At the ML-r2SCAN+rVV10 level, glassy InGaLaSnOx (In:Ga:La:Sn = 39:29:21:11) (remark: a learned potential made the glass) shows a density of 6.27 g/cm³. According to ML-r2SCAN+rVV10, glassy hafnium germanium oxide (Hf0.78Ge0.22O2) (remark: a learned potential made the glass) has a density of 8.32 g/cm³.